According to ML-r2SCAN+rVV10, BiOCl monolayer supported on TiSe₂ has a unrelaxed work of separation of 0.22 J/m².
At the ML-r2SCAN+rVV10 level, GeS monolayer supported on IrTe₂ shows a unrelaxed work of separation of 0.34 J/m².